# Neural-network predictions for known or invented materials (not first-principles results)

ML-r²SCAN with HSE06 band edges run on ScIn₃/GaSb(001) contact (remark: this method failed a lab check) finished: electron injection barrier = 0.10 eV
ML-r2SCAN meta-GGA run on triclinic LaPu₈W₇O₃₂ [P1] finished: heat of formation = -2.96 eV atom⁻¹